Compound	Symmetry	Theory	Result
CsTe3U	Pm-3m, cubic	ML-HSEsol	volume 39.0 Å³ per atom
Na2GeOS2	Cc	ML-r2SCAN + SOC	valence spin splitting 0.02 meV
triclinic HfZrO4 (110) [baddeleyite (110)] on top of K2Pt (110), lattice match 2	-	ML-r2SCAN+rVV10	interface dipole 1.14 eV
Al20C8La3Sr	Immm, orthorhombic	ML-DFT (r2SCAN)	rms Fermi velocity 4.00 ×10⁵ m/s
Ca4SmV	Cmcm, orthorhombic	ML-r2SCAN+rVV10	resistivity times mean free path along best axis 32.5 ×10⁻¹⁶ Ω m²
Fe2Mg3PtY3	P-62m, hexagonal	ML-DFT (r2SCAN)	reflectance (633 nm) 59.4 %
K2Ti4O9 (potassium tetratitanate)	P6_3/m, hexagonal	ML-DFT (r2SCAN)	elastic constant (C11) 142 GPa
Ba2Sn2Zn	C2/m, monoclinic	ML-DFT (r2SCAN)	absorption of a small sphere in water (400 to 700 nm) 13.1 μm²/μm³
Br6Li2SbTl	R-3, rhombohedral	ML-hybrid DFT (HSE06)	estimated least direct gap with spin-orbit coupling 2.63 eV
AsKNiS4	Fmm2, orthorhombic	ML-DFT (r2SCAN)	hole polaron binding 70 meV
AgCuNSr	F-43m, cubic	ML-DFT (r2SCAN)	Young's modulus 83 GPa
AlPt5Si4	P4/mmm, tetragonal	ML-revTPSS	volume 14.9 Å³ per atom